Estimated by a model fitted to DFT

formula	method	remark	work of separation [J/m²]
orthorhombic scandium monosilicide (010)/rhombohedral Bi3Se4(0001) junction	ML-predicted r2SCAN+rVV10	-	1.8
delafossite PtCoO2(01-12)/ζ-Fe2N-type divanadium carbide (111) junction	ML-predicted r2SCAN+rVV10	-	3.65
cubic LaMg2(111)/trigonal lanthanum oxyselenide (0001) junction	ML-predicted r2SCAN+rVV10	this method failed a lab check: work of separation	0.92
P42/n Nb3Si(100) on Pm-3m Po(100)	ML-predicted r2SCAN+rVV10	-	2.06
A15 Nb3Te(111)/trigonal Sb2Te(0001) junction	ML-predicted r2SCAN+rVV10	-	2.44
tetragonal molybdenum disilicide (110)/tetragonal zinc fluoride (100) junction	ML-predicted r2SCAN+rVV10	this method failed a lab check: work of separation	0.71
fcc copper(100)/CsCl-type YAg(111) junction	ML-predicted r2SCAN+rVV10	-	2.65
hexagonal Ti3Se4(10-10)/cubic LaPb3(110) junction	ML-predicted r2SCAN+rVV10	-	1.31